Machine-learning estimates, not calculations

{"compound": "Fm-3m Au(100)/P6/mmm VB2(10-12)", "method": "ML-r2SCAN+rVV10", "work of separation (WoS) [J/m²]": 3.38}
{"compound": "Im-3m W(111)/Pa-3 PdSb2(111)", "method": "ML-r2SCAN+rVV10", "work of separation (WoS) [J/m²]": 4.13}